Estimates from a network trained on simulations (not first-principles results):

[ML-r2SCAN] Rh₃Pt₁₀Ni₃Ti₁₄ (P3̄m1): modulus of elasticity in shear = 51 GPa